Every entry in this file is a machine-learned estimate of what the listed functional would return, not a calculated or measured result. Some random noise has been added.

Based on ML-predicted r2SCAN, the segregation energy (minimum dopant energy over interface sites minus its energy within the semiconductor) for interstitial Mo at the interface that Ge(110) forms with EuSi2 (ThSi2 type) (remark: an idealized interface) is estimated at -4.69 eV.
In this work, the minimum segregation energy (interface minus semiconductor interior, at the most favourable site) for the LaRh3/Ge(100) heterointerface hosting P on a host lattice site (remark: an idealized interface) at the ML-predicted r2SCAN level is -1.3 eV.
In the ML-predicted r2SCAN description of the C_i defect placed at the YGe-on-Ge(100) interface (remark: an idealized interface), the interface segregation energy (lowest-energy interface site minus semiconductor bulk site) is -3.3 eV.
We consider the Cu_i defect at the interface that Si(111) forms with PdTe (remark: an idealized interface), for which the ML-predicted r2SCAN solute segregation energy (energy with the dopant at its preferred interface site less that with it in the semiconductor) is about -1.53 eV.
Checked the ML-predicted r2SCAN energy of segregation (dopant at the optimal interface site minus dopant in the semiconductor) for the Zr_i defect at the interface of WSi2 on Si(100) (remark: an idealized interface) and got -2.57 eV.
Property: segregation energy (minimum dopant energy over interface sites minus its energy within the semiconductor); system: Zr5Si3 on Si(111) with the Ga_Si substitutional defect at the interface (remark: an idealized interface); ML-predicted r2SCAN value: -0.8 eV.
